These calculated values have been blurred a little, so none is exact

We ran approximate HSE06 hybrid DFT on a Ga-for-Al substitution next to a N-for-O substitution (GaAl–NO) in corundum (Al2O3) (remark: Ga_Al–N_O(+4) may not be converged; N_O(+4) may not be converged) and found that its binding energy of the complex (positive if bound) for Ga_Al[0] + N_O[4+] ⇌ (Ga_Al-N_O)[4+] is 0.67 eV. We ran approximate HSE06 hybrid DFT on F in an interstitial position next to H in an interstitial position (F_i–H_i) in alpha-quartz SiO2 (remark: F_i can rearrange into a lower defect) and found that its binding energy of the complex (positive if bound) for neutral defects is 5.52 eV. We ran approximate HSE06 hybrid DFT on a C-for-O substitution next to a F-for-O substitution (CO–FO) in bixbyite In2O3 (Ia-3, No. 206) and found that its binding energy of the complex (positive if bound) for C_O[2+] + F_O[+] + 4 e⁻ ⇌ (C_O-F_O)[−] is 0.08 eV. When S_i migration in rhombohedral TaLiO3 (doubly positive) is calculated with approximate r2SCAN meta-GGA, the 3D migration barrier is 1.52 eV. We ran approximate HSE06 hybrid DFT on a C-for-O substitution next to a Sn-for-Ga substitution (CO–SnGa) in β-Ga2O3 (C2/m, No. 12) (remark: C_O–Sn_Ga(+5) may not be converged) and found that its binding energy of the complex (positive if bound) for C_O[4+] + Sn_Ga[+] ⇌ (C_O-Sn_Ga)[5+] is -1.22 eV. We ran approximate HSE06 hybrid DFT on O at a substitutional site next to Sn at a substitutional site (OC–SnC) in C (Fd-3m, No. 227) and found that its binding energy of the complex (positive if bound) for O_C[0] + Sn_C[0] ⇌ (O_C-Sn_C)[0] is 3.5 eV. We ran approximate HSE06 hybrid DFT on a C-for-Ga substitution next to a Mg-for-Ga substitution (CGa–MgGa) in wurtzite GaN and found that its binding energy of the complex (positive if bound) for C_Ga[+] + Mg_Ga[−] ⇌ (C_Ga-Mg_Ga)[0] is 0.95 eV. We ran approximate HSE06 hybrid DFT on Al at a substitutional site next to Sn at a substitutional site (AlSi–SnSi) in diamond cubic Si (Fd-3m, No. 227) (remark: Al_Si–Sn_Si(0) may not be converged) and found that its (−/0) charge transition level above the VBM is 0.64 eV.